Compound	Space group	Method	Remark	Estimated band gap [eV]
Pr4H7C7N5Cl6	No. 166	ML-hybrid DFT (HSE06)	4f levels left out	4.66
AgHg3S4	P42/m	ML-hybrid DFT (HSE06)	-	0.00
AgIn2LiSe4	No. 10	ML-hybrid DFT (HSE06)	-	0.05
As6O23SSb2	No. 148	ML-hybrid DFT (HSE06)	-	3.21
Ba2In2Se5	No. 33	ML-DD-r2SCANH with spin-orbit coupling	-	2.61
AgCoNiO4	No. 4	ML-hybrid DFT (HSE06)	-	1.86
Ba4SnTe5	No. 79	ML-hybrid DFT (HSE06)	-	2.24
Sc5NbTe4	I4/m	ML-hybrid DFT (HSE06)	-	0.00
Al2CsI7	No. 62	an ML model of an optimally tuned hybrid with spin-orbit coupling	-	5.31
LiGaHfCl6	P-31c	ML-hybrid DFT (HSE06)	-	3.56
InLaS4Sr	No. 4	ML-hybrid DFT (HSE06)	-	2.96
AgVO(AsO4)	C2/c	ML-hybrid DFT (HSE06)	-	2.02
K11N2Sc13Se23	No. 6	ML-hybrid DFT (HSE06)	-	1.76
CrHf2K2S6	No. 12	ML-hybrid DFT (HSE06)	-	1.34
Bi14S8Te13	No. 148	ML-hybrid DFT (HSE06)	-	0.85
Ta2NiS6	Pmm2	ML-hybrid DFT (HSE06)	-	0.05